Machine-learning estimates, not calculations

When migration of the Ag_Ti–V_Ti pair in rock salt titanium(IV) carbide is calculated with surrogate r2SCAN meta-GGA, the migration barrier is 4.93 eV.
When interstitial Bi (Biᵢ) diffusion in zircon-type hafnium(IV) silicate (1- charge state) is calculated with ML-r2SCAN meta-GGA, the migration barrier is 0.54 eV.
When migration of the Be_Zr–V_Zr pair in tetragonal zirconium(IV) oxide (6- charge state) is calculated with ML-estimated HSE06 hybrid DFT, the migration barrier is 2.1 eV.
When interstitial Co (Coᵢ) diffusion in orthorhombic yttrium(III) fluoride (3+ charge state) is calculated with estimated HSE06 hybrid DFT, the migration barrier is 2.05 eV.
We ran ML-HSE06 hybrid DFT on interstitial vanadium diffusion in zinc blende ZnTe (2+ charge state) and found that its migration barrier is 1.29 eV.
We ran ML-predicted r2SCAN meta-GGA on migration of the Sr_Si–V_Si pair in 3C-carborundum (2+ charge state) and found that its migration barrier is 5.27 eV.
We ran ML-r2SCAN meta-GGA on Ru migration by the vacancy mechanism in TaN in P-6m2 (WC-type, on N's site, paired with a vacancy of N) and found that its migration barrier is 4.96 eV.
We ran surrogate HSE06 hybrid DFT on interstitial Au (Auᵢ) diffusion in polar orthorhombic hafnium(IV) oxide (neutral charge state) and found that its migration barrier is 1.34 eV.
When interstitial Hf (Hfᵢ) diffusion in bixbyite yttrium sesquioxide (2+ charge state) is calculated with ML-predicted r2SCAN meta-GGA, the migration barrier is 2.01 eV.
When I migration by the vacancy mechanism in SnO in P4/nmm (tetragonal, on O's site, paired with a vacancy of O, charge +1) is calculated with ML-r2SCAN meta-GGA, the migration barrier is 2.01 eV.
We ran ML-r2SCAN meta-GGA on interstitial Pd (Pdᵢ) diffusion in rutile tin(IV) oxide (3+ charge state) and found that its migration barrier is 0.97 eV.
We ran ML-estimated r2SCAN meta-GGA on S migration by the vacancy mechanism in GeO2 in P42/mnm (rutile, on O's site, paired with a vacancy of O, charge +2) and found that its migration barrier is 2.52 eV.